# Learned estimates of DFT results for known or invented materials

| crystal | space group | functional | remark | result |
|---|---|---|---|---|
| Ta2Ru5Ge | No. 55 | ML-DFT-r2SCAN | - | predicted energy band gap 0.0 eV |
| Fm-3m LiBr(110) on I4/mmm Ba2SnO4(001) | - | ML-r2SCAN+rVV10 with HSE06 band edges | - | valence-band edge of LiBr above that of Ba2SnO4 -0.2 eV |
| amorphous Al62Si26Li12 oxide | - | ML-r2SCAN+rVV10 | a learned potential made the glass | elastic modulus (E) 112 GPa |
| SrAu4Cd | No. 191 | ML-DFT-PBEsol | - | predicted energy band gap 0.0 eV |
| amorphous Si8Ga6Te64Se22 | - | ML-r2SCAN+D3 | a learned potential made the glass | energy of formation (E_form) -0.1 eV/atom |
| SnF4(001) covered by TaRu(101) | - | ML-r2SCAN+rVV10 with HSE06 band edges | this method failed a lab check | ΦBn 0.1 eV |
| MgIrSc | Pnma | ML-DFT-r2SCAN | - | intrinsic resistivity at 300 K 28 uOhm cm |
| glassy Ge0.86Mg0.14O1.353N0.338 | - | ML-DFT-r2SCAN | a learned potential made the glass | predicted electronic band gap taking tail states into account 2.8 eV |
| GaSb/Cd0.8125Mg0.1875Se heterojunction on a (001) InP substrate | - | ML-HSE06 with spin–orbit coupling | this method failed a lab check | conduction-band edge of Cd0.8125Mg0.1875Se above that of GaSb -0.7 eV |
| RuIr5 | No. 65 | ML-DFT-r2SCAN | - | plasma energy ħω_p 8.7 eV |
| glassy Ge29Sb32Te21Se18 (at.%) | - | ML-r2SCAN with HSE06's shift | a learned potential made the glass; this method failed a lab check | predicted E_Tauc 0.4 eV |
| MnPdSi | No. 194 | ML-DFT-r2SCAN | - | heat of formation -0.5 eV/atom |
| Pd5AgSb | No. 123 | ML-DFT-r2SCAN | - | intraband plasma energy at the r2SCAN level 5.4 eV |
| AgIrCr4Te8 | No. 216 | ML-r2SCAN+rVV10 | - | incompressibility 68 GPa |
| Sc2Nb2Sb6Pd7 | No. 229 | ML-DFT-r2SCAN | - | heat of formation -0.5 eV/atom |
| ZrSiSe(001)/ZnSe(110) | - | ML-r2SCAN+rVV10 | this method failed a lab check | work per unit area to separate the interface into two free surfaces 0.2 J m⁻² |